Values estimated by a neural network for materials that may not exist.

With ML-r2SCAN on a learned potential's paths, we obtain for Ge_i diffusion in MnGe (manganese monogermanide) [#62] (path: the easiest) a migration energy barrier of 0.34 eV. Calculations on the hafnium oxide/TaCr interface with ML-r2SCAN meta-GGA (remark: a learned potential made the glass) yield a rigid work of separation of 3.21 J m-2.